Properties predicted by machine learning.

ML-r2SCAN+rVV10 predicts that rhombohedral Br2 Cl4 Cs2 Re1 (R3, #146) has a mean electron mass of 6.8 electron masses.
ML-r2SCAN+rVV10 gives orthorhombic Ba2 S3 Se1 Zr1 (Immm, #71) a mean electron mass of 0.28 electron masses.
ML-r2SCAN+rVV10, without spin-orbit coupling, over all directions gives monoclinic Ag1 In1 Te3 Zn1 (Cm, #8) a mean electron mass of 0.090 electron masses.
ML-r2SCAN+U+rVV10 gives Cs3MnBr7 (P4/mbm) a mean electron mass of 3.4 electron masses.